Estimates from a network trained on simulations for known or invented materials

According to ML-r2SCAN+rVV10, Au(111) on YSi(010) (CrB structure) (remark: this method failed a lab check) has a contact angle of 8 degrees.
According to ML-r2SCAN+rVV10, a film of Cr (110) on rutile-structured ZnF₂ (100) (remark: this method failed a lab check) has a contact angle of 119 degrees.
At the ML-r2SCAN+rVV10 level, a film of Rh (111) on paratellurite-structured TeO₂ (100) (remark: this method failed a lab check) shows a contact angle of 127 degrees.
At the ML-r2SCAN+rVV10 level, a film of Au (111) on B-terminated aluminium diboride-structured ScB₂ (11−21) (remark: this method failed a lab check) shows a contact angle of 0 degrees.
According to ML-r2SCAN+rVV10, Co(0001) on Nb-ended Nb2AlC(0001) (211 MAX structure) (remark: this method failed a lab check) has a contact angle of 12 degrees.
At the ML-r2SCAN+rVV10 level, a film of Rh (111) on TaN-terminated TaN (11−21) (ε-TaN type) (remark: this method failed a lab check) shows a contact angle of 62 degrees.
According to ML-r2SCAN+rVV10, a film of CuZn (110) on orthorhombic perovskite-structured LaScO₃ (010) (remark: this method failed a lab check) has a contact angle of 100 degrees.
According to ML-r2SCAN+rVV10, a film of La (111) on Mg-terminated cubic perovskite-structured KMgF₃ (001) (remark: this method failed a lab check) has a contact angle of 101 degrees.
At the ML-r2SCAN+rVV10 level, a film of Hf (0001) on CrB-structured NbB (010) (remark: this method failed a lab check) shows a contact angle of 7 degrees.
At the ML-r2SCAN+rVV10 level, a film of Pd (111) on litharge-structured PbO (001) (remark: this method failed a lab check) shows a contact angle of 109 degrees.
According to ML-r2SCAN+rVV10, a film of Ir (001) on molybdenum disilicide-structured MoSi₂ (001) (remark: this method failed a lab check) has a contact angle of 53 degrees.
According to ML-r2SCAN+rVV10, a film of W (110) on rhenium diboride-structured ReB₂ (10−10) (remark: this method failed a lab check) has a contact angle of 62 degrees.
According to ML-r2SCAN+rVV10, a film of Co (0001) on Si-terminated 312 MAX-structured Ti₃SiC₂ (0001) (remark: this method failed a lab check) has a contact angle of 52 degrees.
At the ML-r2SCAN+rVV10 level, a film of TiAl (101) on rock salt-structured TaC (110) (remark: this method failed a lab check) shows a contact angle of 5 degrees.
At the ML-r2SCAN+rVV10 level, Rh(111) on ZrSiO4(101) (zircon structure) (remark: this method failed a lab check) shows a contact angle of 120 degrees.
At the ML-r2SCAN+rVV10 level, Hf(0001) on Si-ended Mo5Si3(110) (W5Si3 structure) (remark: this method failed a lab check) shows a contact angle of 28 degrees.
At the ML-r2SCAN+rVV10 level, a film of Pt (111) on rhombohedral perovskite-structured LaAlO₃ (10−14) (remark: this method failed a lab check) shows a contact angle of 112 degrees.
At the ML-r2SCAN+rVV10 level, Au(001) on PdSi(111) (MnP structure) (remark: this method failed a lab check) shows a contact angle of 36 degrees.
At the ML-r2SCAN+rVV10 level, a film of Ir (001) on Si-terminated 312 MAX-structured Ti₃SiC₂ (0001) (remark: this method failed a lab check) shows a contact angle of 53 degrees.
According to ML-r2SCAN+rVV10, Pt(111) on RuB2(110) (ruthenium diboride structure) (remark: this method failed a lab check) has a contact angle of 4 degrees.
At the ML-r2SCAN+rVV10 level, a film of Cd (0001) on zircon-structured YVO₄ (100) (remark: this method failed a lab check) shows a contact angle of 86 degrees.
At the ML-r2SCAN+rVV10 level, a film of Mg (0001) on rock salt-structured TiC (110) (remark: this method failed a lab check) shows a contact angle of 0 degrees.
At the ML-r2SCAN+rVV10 level, a film of Ag (111) on pseudobrookite-structured Ta₃N₅ (110) (remark: this method failed a lab check) shows a contact angle of 99 degrees.
At the ML-r2SCAN+rVV10 level, a film of Li (110) on TaN-terminated ε-Fe2N-structured Ta₂N (11−21) (remark: this method failed a lab check) shows a contact angle of 0 degrees.
At the ML-r2SCAN+rVV10 level, Pb(111) on MgAl2O4(001) (spinel structure) (remark: this method failed a lab check) shows a contact angle of 98 degrees.
At the ML-r2SCAN+rVV10 level, a film of In (101) on C40-structured VSi₂ (11−21) (remark: this method failed a lab check) shows a contact angle of 1 degrees.
At the ML-r2SCAN+rVV10 level, a film of Re (0001) on rock salt-structured ZrN (001) (remark: this method failed a lab check) shows a contact angle of 89 degrees.
At the ML-r2SCAN+rVV10 level, CuPd(110) on Nb2C(0001) (anti-CdI2 structure) (remark: this method failed a lab check) shows a contact angle of 0 degrees.
At the ML-r2SCAN+rVV10 level, a film of Re (0001) on sinoite-structured Si₂N₂O (010) (remark: this method failed a lab check) shows a contact angle of 102 degrees.
According to ML-r2SCAN+rVV10, a film of RuAl (110) on anti-CdI2-structured Nb₂C (0001) (remark: this method failed a lab check) has a contact angle of 27 degrees.
According to ML-r2SCAN+rVV10, a film of Mo (110) on orthorhombic perovskite-structured LaInO₃ (100) (remark: this method failed a lab check) has a contact angle of 103 degrees.
According to ML-r2SCAN+rVV10, Ir(001) on TaC(110) (rock salt structure) (remark: this method failed a lab check) has a contact angle of 58 degrees.